At the ML model of a dielectric-dependent hybrid + SOC level, LaLuO3/La0.5Bi0.5InO3 on PbZrO3(001) (remark: this method failed a lab check) shows a VBM of the first layer relative to the second layer of -0.31 eV.